Estimates, from a fitted model

Recall that the ML-estimated highest phonon frequency of rubidium nickel carbide (Rb2NiC2) is 1726 cm⁻¹.